Surrogate-model predictions

{"compound": "monoclinic ZrO2", "system": "In–Al defect pair (In_Zr–Al_Zr)", "method": "ML-estimated HSE", "remark": "shallow levels aren't counted", "(1+/0) level's depth below the conduction band minimum [eV]": 4.74}
{"compound": "ZnGaInO4", "space_group": "P2/m", "system": "Cd–Be defect pair (Cd_Ga–Be_Zn), ordered alloy structure", "method": "surrogate HSE", "Eb for EF at midgap (energy released on pairing) [eV]": 0.16}
{"compound": "4H-SiC", "space_group": "P63mc", "system": "Fe–C defect pair (Fe_i–C_i)", "method": "ML-predicted HSE", "remark": "shallow levels aren't counted", "(0/1-) level relative to the valence band maximum [eV]": 2.57}
{"compound": "quartz (SiO2)", "space_group": "P3221", "system": "Be–Al defect pair (Be_Si–Al_Si)", "method": "ML-estimated HSE", "remark": "shallow levels aren't counted", "(1-/2-) level relative to the valence band maximum [eV]": 3.2}
{"compound": "diamond cubic Si", "space_group": "Fd-3m", "system": "Fe–C defect pair (Fe_i–C_i)", "method": "surrogate HSE", "remark": "shallow levels aren't counted", "(0/1-) level relative to the valence band maximum [eV]": 1.04}
{"compound": "anatase TiO2", "space_group": "I41/amd", "system": "Sr–Sc defect pair (Sr_Ti–Sc_Ti)", "method": "ML-estimated HSE", "remark": "shallow levels aren't counted", "(1-/3-) level relative to the valence band maximum [eV]": 1.54}
{"compound": "monoclinic Ga2O3", "system": "Br–Ba defect pair (Br_O–Ba_Ga)", "method": "estimated HSE", "Eb for neutral defects (energy released on pairing) [eV]": 3.62}
{"compound": "wurtzite GaN", "space_group": "P63mc", "system": "N–La defect pair (N_i–La_Ga)", "method": "ML-estimated HSE", "Eb for La_Ga^{•} + N_i^{••} -> (La_Ga–N_i)^{•••} (energy released on pairing) [eV]": 0.42}
{"compound": "2H-MoS2", "system": "Mo–Li defect pair (Mo_i–Li_Mo)", "method": "ML-estimated HSE", "Eb for Li_Mo′′ + Mo_i^{•} -> (Li_Mo–Mo_i)′ (energy released on pairing) [eV]": 3.26}
{"compound": "θ-Al2O3", "space_group": "C2/m", "system": "vacancy–W defect pair (V_O–W_Al)", "method": "ML-predicted HSE", "remark": "shallow levels aren't counted", "(0/1-) level relative to the valence band maximum [eV]": 5.44}
{"compound": "SnO", "space_group": "P4/nmm", "system": "Fe migration by the interstitial mechanism, tetragonal, charge +1", "method": "estimated HSE", "migration barrier [eV]": 0.43}
{"compound": "zinc-blende Si0.5Ge0.5", "system": "Pt–N defect pair (Pt_Si–N_Ge), ordered alloy structure", "method": "estimated HSE", "Eb for N_Ge^{•} + Pt_Si^{×} -> (N_Ge–Pt_Si)^{•} (energy released on pairing) [eV]": 1.08}